Machine-learning estimates, not calculations

Task: estimate the estimated r2SCAN+rVV10 result for TiRe(110) (Pm-3m) deposited on Pt2B(0001) (P63/mmc).
Answer: interfacial work of separation 5.31 J m-2

Task: estimate the estimated r2SCAN+rVV10 result for YPt2(111) (Fd-3m) deposited on TiAl3(001) (I4/mmm).
Answer: interfacial work of separation 3.94 J m-2

Task: estimate the estimated r2SCAN+rVV10 result for NbRh3(111) (Pm-3m) deposited on CoAl(110) (Pm-3m).
Answer: interfacial work of separation 4.57 J m-2

Q: What does estimated r2SCAN+rVV10 give for I4/m Ti5Se4(110) on P4/mbm Nb3B2(111)?
A: The interfacial work of separation is 2.71 J m-2.